# Values estimated by a neural network for materials that may not exist

ML-RPBE gives the (111) surface of TaCu2 [Fd-3m] a hydrogen adsorption energy calculated with the RPBE functional of -0.64 eV.